Estimates, from a fitted model

Columns: ML-estimated elastic constant C11 [GPa]; ML-estimated melting point [K]; ML-estimated linear expansion coefficient [ppm/K]; ML-estimated enthalpy of formation from the elements [eV/atom]
Ni0.75Ba0.25 = 118 1300 14.3 -0.07
Ni2GeSe4 = 102 1100 14.7 -0.38
Nb0.54Mo0.46 = 362 2500 6.6 -0.13
CdCl = 30.7 680 39.7 -0.98